Output of a DFT surrogate for real and hypothetical materials (not calculations).

Crystal	Symmetry	Method	Estimated band gap [eV]
Sr4NpTi2Si5	Cmmm	ML-HSE06 hybrid DFT	0.00